a-MgTaOxNy (Mg:Ta = 70:30, O:N = 86:14) by ML-r2SCAN+rVV10 (remark: a learned potential made the glass) -> mean cationic coordination number ⟨CN⟩ 5.05
a-LaMgOxNy (La:Mg = 63:37, O:N = 84:16) by ML-r2SCAN+rVV10 (remark: a learned potential made the glass) -> mean cationic coordination number ⟨CN⟩ 5.44
a-Zr0.6Ta0.23Ga0.17O2.03 by ML-r2SCAN+rVV10 (remark: a learned potential made the glass) -> mean cationic coordination number ⟨CN⟩ 6.07
a-AlBaSiOxNy (Al:Ba:Si = 47:41:12, O:N = 66:34) by ML-r2SCAN+rVV10 (remark: a learned potential made the glass) -> mean cationic coordination number ⟨CN⟩ 5.13
amorphous B60Si32K8 oxide by ML-r2SCAN+rVV10 (remark: a learned potential made the glass) -> mean cationic coordination number ⟨CN⟩ 3.76
a-Zn0.73Zr0.2Ge0.07O1.27 by ML-r2SCAN+rVV10 (remark: a learned potential made the glass) -> mean cationic coordination number ⟨CN⟩ 4.62
amorphous In35Zn32Ir18Sn15 oxide by ML-r2SCAN+rVV10 (remark: a learned potential made the glass) -> mean cationic coordination number ⟨CN⟩ 5.17
amorphous Ga85Sn7In5W3 oxide by ML-r2SCAN+rVV10 (remark: a learned potential made the glass) -> mean cationic coordination number ⟨CN⟩ 4.80
a-Si0.79Hf0.08Mg0.08B0.05O1.895 by ML-r2SCAN+rVV10 (remark: a learned potential made the glass) -> mean cationic coordination number ⟨CN⟩ 4.10
amorphous Zr91Ge5Te4 oxide by ML-r2SCAN+rVV10 (remark: a learned potential made the glass) -> mean cationic coordination number ⟨CN⟩ 6.37
amorphous W43Zr34La23 oxynitride with 39% N by ML-r2SCAN+rVV10 (remark: a learned potential made the glass) -> mean cationic coordination number ⟨CN⟩ 5.79
amorphous Si78Mg18Ni4 oxide by ML-r2SCAN+rVV10 (remark: a learned potential made the glass) -> mean cationic coordination number ⟨CN⟩ 4.09